ML estimates for real and hypothetical materials (not first-principles results):

| compound | symmetry | theory | bulk modulus B0 [GPa] |
|---|---|---|---|
| HfSnBr6 | P-31c | ML-r2SCAN+rVV10 | 13.2 |
| Pd7Bi2Nb7 | Pmm2, #25 | ML-r2SCAN | 144 |
| Si6Sn7O26 | R3m, #160 | ML-r2SCAN | 129 |
| NdPt4Ge | F-43m | ML-r2SCAN | 172 |
| Ir4Cu3Mn4Ti4 | Pmma, #51 | ML-r2SCAN | 171 |
| PtCuAl16 | R3, #146 | ML-r2SCAN | 97 |
| NiMg3LiO5 | Cm, #8 | ML-r2SCAN+U | 157 |
| Ga3BN4 | I-42m | ML-r2SCAN | 228 |
| SnCs2I4Cl2 | C2/m, #12 | ML-r2SCAN | 9.5 |
| Mn7Cs16TeO16 | Pmn21, #31 | ML-r2SCAN+rVV10 | 28.5 |
| PdMn2Bi3 | P4/mmm, #123 | ML-r2SCAN | 54 |
| GaLiSeS | Pmna, #53 | ML-r2SCAN+rVV10 | 40.3 |
| RuPt5Mg3 | P-62m, #189 | ML-r2SCAN | 173 |
| La2FeTiSbN3 | P4/nmm | ML-r2SCAN | 111 |
| MgMo4Sc2Ga | R3m | ML-r2SCAN | 131 |
| BiCaAg7 | P3m1, #156 | ML-r2SCAN+rVV10 | 80 |
| Mn3V7Si20 | Pmmm, #47 | ML-r2SCAN | 187 |
| SnSc8P3Se4 | R-3m, #166 | ML-r2SCAN | 88 |
| NaPt6Ge4 | P-6m2 | ML-PBEsol | 175 |
| Cs2Tb6N2S7 | C2/m | ML-r2SCAN+rVV10 | 57 |
| Y2K4I7Br3 | Cmmm, #65 | ML-r2SCAN+rVV10 | 13.5 |
| Au6PdSc | C2/m, #12 | ML-r2SCAN | 147 |
| Ru4Mn3V | Pmmm, #47 | ML-r2SCAN | 220 |
| SrCdPtIr5 | Imm2 | ML-r2SCAN | 199 |